ML estimates for materials that may not exist

crystal & space group & functional & lowest plasma frequency [eV] \\
\hline
YScCr2GePt2C2 & Pbam, No. 55 & ML-r²SCAN & 1.29 \\
FLaRh4In2 & P-6m2, No. 187 & ML-r²SCAN & 1.84 \\